Estimates, from a fitted model

Columns: ML-estimated Debye temperature [kelvins]; ML-estimated highest Raman-active frequency [cm⁻¹]
Ti2.92Ni0.08ReC2: 537, 639
B3Os7: 398, 603
SiTeCuCr: 240, 409
ordered Mo2WS4: 306, 452
CoFeO3PSr2: 395, 656
BiCdNaSTe2: 157, 250
SrFe4As3: 292, 281
Fe13Pr: 395, 339
Cu5DyHoNdTbYb: 201, 202
CoGdMo2Si2: 395, 419
ErRh0.5Ir0.5Si: 321, 356
AlNi2Sb2: 294, 326
BiFeIr: 189, 205
mercury tetrafluoride: 161, 643
NaO3S: 355, 1192
GeNa8S6: 304, 369
SSbTe: 178, 291
cubic BiRbY [F-43m]: 153, 162
Sn0.48In0.52Te: 170, 128
Al7Hf3: 435, 404
CaSb2Sn2: 212, 176
Cd4Fe8Ge3S20: 283, 405
Si2TbV2: 429, 413
Mo3Cl7: 169, 408
Ti1.108Fe1.222Sb0.99Co0.01: 361, 294